Machine-learning estimates for materials that may not exist (not first-principles results)

1. P12O25 [Pmn21, No. 31]: ML-r2SCAN meta-GGA ε(0) 6.5
2. hafnium tin oxide HfSnO4 [P2/c, No. 13]: ML-r²SCANh ε(0) 15